Machine-learning estimates, not calculations

| Crystal | Theory | Remark | Work of separation [J/m^2] |
|---|---|---|---|
| A15 Nb3Au (100) with a hexagonal Cd (0001) overlayer | ML-r2SCAN+rVV10 | - | 2.4 |
| monoclinic Pt6Si5 (001) with a cubic Sr3SnO (100) overlayer | ML-r2SCAN+rVV10 | - | 2.1 |
| tetragonal CuInSe2 (101) with a hexagonal TaS2 (0001) overlayer | ML-r2SCAN+rVV10 | this method failed a lab check: work of separation | 0.4 |
| Immm V3B4(001) on Cmcm BaZnOS(010) | ML-r2SCAN+rVV10 | this method failed a lab check: work of separation | 1.3 |
| cubic GaSb (110) with a tetragonal Mo2B (001) overlayer | ML-r2SCAN+rVV10 | this method failed a lab check: work of separation | 2.7 |
| orthorhombic Pt2Ge3 (100) with a L12 TmIn3 (110) overlayer | ML-r2SCAN+rVV10 | - | 2.5 |
| Pm-3m SrHg(110) on Pm-3m SrZrO3(110) | ML-r2SCAN+rVV10 | this method failed a lab check: work of separation | 1.3 |
| Pnma SrGd2O4(100) on R-3m RbSmS2(0001) | ML-r2SCAN+rVV10 | - | 0.8 |
| emplectite BiCuS2 (001) with a hexagonal HfB2 (0001) overlayer | ML-r2SCAN+rVV10 | this method failed a lab check: work of separation | 3.2 |
| NaCl-type TbAs (100) with a body-centered cubic Nb (100) overlayer | ML-r2SCAN+rVV10 | - | 2.4 |
| cubic SrMg (110) with a hexagonal VB2 (10-12) overlayer | ML-r2SCAN+rVV10 | - | 2.2 |
| tetragonal CuInS2 (101) with an orthorhombic CaCl2 (100) overlayer | ML-r2SCAN+rVV10 | - | 0.5 |
| hexagonal Si3N4 (10-10) with a rhombohedral MoB2 (10-14) overlayer | ML-r2SCAN+rVV10 | this method failed a lab check: work of separation | 3.1 |
| cubic InAs (100) with a tetragonal CdZnTe2 (112) [zincblende (110)] overlayer | ML-r2SCAN+rVV10 | - | 0.7 |
| tetragonal ZnSiAs2 (101) with a cubic SiGe (110) overlayer | ML-r2SCAN+rVV10 | - | 1.5 |
| cubic YMg (110) with an orthorhombic Ta5B6 (010) overlayer | ML-r2SCAN+rVV10 | - | 3.7 |
| Be(0001) on V2O5(001) (shcherbinaite structure) | ML-r2SCAN+rVV10 | this method failed a lab check: a work of adhesion's change between two substrates | 2 |
| skutterudite CoSb3 (110) with a tetragonal CdZnTe2 (112) [zincblende (110)] overlayer | ML-r2SCAN+rVV10 | - | 0.8 |
| Im-3m Ta(110) on Cmcm V2B3(111) | ML-r2SCAN+rVV10 | - | 4.9 |
| I4/mmm TiAl3(112) on Fm-3m Ag(111) | ML-r2SCAN+rVV10 | - | 2.3 |
| Fm-3m NdSe(100) on Pnma PdGe(011) | ML-r2SCAN+rVV10 | - | 1.6 |
| trigonal InSiTe3 (0001) with a cubic LiZn (111) overlayer | ML-r2SCAN+rVV10 | this method failed a lab check: work of separation | 1.1 |
| cubic InSb (111)A with a hexagonal TaB2 (0001) overlayer | ML-r2SCAN+rVV10 | this method failed a lab check: work of separation | 2.9 |
| P21/m ZrTe3(10-1) on Pm-3m TiTc(110) | ML-r2SCAN+rVV10 | - | 2.5 |